Estimates for ideal, clean interfaces

Task: estimate the surrogate r2SCAN+rVV10 result for a film of cubic BaMoO₃(100) on rhombohedral magnesium cyanamide (011̄2) (remark: this method failed a lab check: work of separation).
Answer: ideal work of separation 0.9 J/m^2

Q: What does surrogate r2SCAN+rVV10 give for a film of α-MoGe₂(101) on vacancy-ordered double perovskite cesium zirconium chloride (100) (remark: this method failed a lab check: work of separation)?
A: The ideal work of separation is 0.3 J/m^2.

Task: estimate the surrogate r2SCAN+rVV10 result for Fm-3m Ag(110) on Fd-3m CoCr2O4(111) (remark: this method failed a lab check: work of separation).
Answer: ideal work of separation 1.3 J/m^2

Task: estimate the surrogate r2SCAN+rVV10 result for a film of hexagonal SrAg₅(101̄0) on orthorhombic AuSn₄(001).
Answer: ideal work of separation 1.4 J/m^2

Task: estimate the surrogate r2SCAN+rVV10 result for a film of tetragonal copper indium diselenide (110) on half-Heusler yttrium platinum antimonide (110).
Answer: ideal work of separation 1.2 J/m^2

Task: estimate the surrogate r2SCAN+rVV10 result for Pm-3m LuMg(100) on Fm-3m Ca(111).
Answer: ideal work of separation 1.6 J/m^2

Q: What does surrogate r2SCAN+rVV10 give for P42/mnm V8N(100) on Fm-3m ThSe(100)?
A: The ideal work of separation is 2.5 J/m^2.

Q: What does surrogate r2SCAN+rVV10 give for a film of cubic LuRh₂(111) on rhombohedral lanthanum aluminate (0001) (remark: this method failed a lab check: work of separation)?
A: The ideal work of separation is 2 J/m^2.

Q: What does surrogate r2SCAN+rVV10 give for Im-3m V(110) on P213 PdGa(110)?
A: The ideal work of separation is 3.6 J/m^2.

Q: What does surrogate r2SCAN+rVV10 give for Pm-3m ThTe(110) on I4mm BaSrTi2O6(110) [perovskite (100)] (remark: this method failed a lab check: work of separation)?
A: The ideal work of separation is 1.8 J/m^2.

Task: estimate the surrogate r2SCAN+rVV10 result for a film of rhombohedral RbTmS₂(101̄4) on orthorhombic platinum dioxide (010).
Answer: ideal work of separation 1.5 J/m^2

Q: What does surrogate r2SCAN+rVV10 give for a film of cubic rubidium fluoride (100) on kesterite Cu₂ZnGeTe₄(001)?
A: The ideal work of separation is 0.5 J/m^2.

Q: What does surrogate r2SCAN+rVV10 give for a film of trigonal magnesium bromide (0001) on tetragonal bismuth oxyselenide (101)?
A: The ideal work of separation is 0.2 J/m^2.

Task: estimate the surrogate r2SCAN+rVV10 result for a film of rhombohedral trinickel diselenide (101̄1) on monoclinic CuAl(001).
Answer: ideal work of separation 1.7 J/m^2

Q: What does surrogate r2SCAN+rVV10 give for a film of hexagonal titanium diboride (101̄1) on trigonal magnesium chloride (0001) (remark: this method failed a lab check: work of separation)?
A: The ideal work of separation is 0.4 J/m^2.

Task: estimate the surrogate r2SCAN+rVV10 result for a film of marcasite-type copper diselenide (001) on cubic titanium nitride (100).
Answer: ideal work of separation 1.1 J/m^2

Task: estimate the surrogate r2SCAN+rVV10 result for P63/mmc Ti(10-10) on Pnma CaSnO3(010) (remark: this method failed a lab check: work of separation).
Answer: ideal work of separation 4.5 J/m^2

Task: estimate the surrogate r2SCAN+rVV10 result for a film of orthorhombic yttrium monosilicide (010) on hexagonal Y₅Ge₃(0001).
Answer: ideal work of separation 1.9 J/m^2

Task: estimate the surrogate r2SCAN+rVV10 result for sodium fluoride (110) (rock salt type) covered by palladium(111) (remark: this method failed a lab check: a work of adhesion's change between two substrates).
Answer: ideal work of separation 0.6 J/m^2

Task: estimate the surrogate r2SCAN+rVV10 result for a film of monoclinic Co₂Al₉(101) on trigonal SrMg₂Sb₂(0001) (remark: this method failed a lab check: work of separation).
Answer: ideal work of separation 1.4 J/m^2

Task: estimate the surrogate r2SCAN+rVV10 result for a film of tetragonal manganese aluminum (001) on orthorhombic zirconium digermanide (001).
Answer: ideal work of separation 3.1 J/m^2

Task: estimate the surrogate r2SCAN+rVV10 result for a film of trigonal Zr₅Te₆(101̄0) on rhombohedral chromium germanium telluride (0001) (remark: this method failed a lab check: work of separation).
Answer: ideal work of separation 0.3 J/m^2

Task: estimate the surrogate r2SCAN+rVV10 result for a film of cubic yttrium dodecaboride (100) on monoclinic Pd₇Se₂(101̄).
Answer: ideal work of separation 2.8 J/m^2

Task: estimate the surrogate r2SCAN+rVV10 result for a film of monoclinic Ni₃Sn₄(100) on orthorhombic Ag₃Sn(100).
Answer: ideal work of separation 2.1 J/m^2